A fitted model's guesses for possibly hypothetical materials (not simulated directly).

At the ML-r²SCAN+rVV10 shifted to the HSE06 gap level, ClO₃RbU in P2₁/m shows a theoretical maximum power conversion efficiency of a 0.5 μm thick solar cell from direct absorption of 0.4 %.